These calculated values have been blurred a little, so none is exact

approximate HSE run on 2H-S2W, V_S–C_S pair finished: binding energy of the complex (C_S^{0} + V_S^{0} ⇌ (C_S-V_S)^{0}, energy cost of separating the pair) = 1.11 eV
approximate HSE run on alpha-Al2O3, Zn_Al–La_Al pair finished: binding energy of the complex (neutral defects, energy cost of separating the pair) = -0.04 eV
approximate r²SCAN run on tetragonal OSn, ruthenium hopping between interstitial positions, singly positive, unpaired electrons: 1 (remark: The search reached its limit of time before it had tried every likely hop, so a lower path is likelier than usual) finished: barrier to migration along the (0 0 1) plane = 1.13 eV
approximate HSE run on rutile O2Sn, vacancy-mediated yttrium diffusion on the tin sublattice, net charge -5 (remark: r2SCAN's barrier changed by -0.40 eV from the smaller supercell to the larger, so it may not be converged in the cell's size; The guest and the vacancy have formal charges of one sign, so they may repel, and be kept together only by the definition) finished: migration barrier for 3D diffusion = 2.72 eV
approximate HSE run on diamond cubic Si (space group Fd-3m), interstitial N finished: E_CBM - E(0/1-) = -0.15 eV
approximate HSE run on m-O2Zr, C_O–Al_Zr pair finished: binding energy of the complex (Al_Zr^{1-} + C_O^{3+} ⇌ (Al_Zr-C_O)^{2+}, energy cost of separating the pair) = 2.83 eV
approximate HSE run on monoclinic HfO2 (space group P21/c), Al on Hf's site next to Sc on Hf's site finished: binding energy of the complex (Fermi level at the conduction band minimum, energy cost of separating the pair) = 0.02 eV
approximate r²SCAN run on GaN (space group P63mc), Ca migration by the interstitial mechanism, wurtzite, charge +2 finished: barrier to migration along the (0 0 1) plane = 1.15 eV
approximate r²SCAN run on rutile GeO2, vacancy-mediated chlorine diffusion on the oxygen sublattice, singly positive finished: migration barrier for 3D diffusion = 4.62 eV
approximate HSE run on hexagonal La2O3 (space group P-3m1), V_O–V_La pair finished: E(1-/2-) - E_VBM = 4.24 eV
approximate HSE run on β-Ga2O3, V_O–S_O pair finished: binding energy of the complex (S_O^{2+} + V_O^{2+} ⇌ (S_O-V_O)^{4+}, energy cost of separating the pair) = -0.24 eV
approximate HSE run on zinc-blende AsGa (space group F-43m), V_As–B_Ga pair (remark: B_Ga–v_As can rearrange into a lower defect; v_As can rearrange into a lower defect) finished: binding energy of the complex (B_Ga^{0} + V_As^{1+} ⇌ (B_Ga-V_As)^{1+}, energy cost of separating the pair) = 0.31 eV